A fitted model's guesses for known or invented materials (not simulated directly):

Fe(110) on Mo2N(001) (anti-anatase structure)
functional: ML-r2SCAN+rVV10
remark: this method failed a lab check
work of separation: 3.91 J/m²

Mn3TiScGe (space group #186)
functional: ML-DFT-PBEsol
bulk modulus: 185 GPa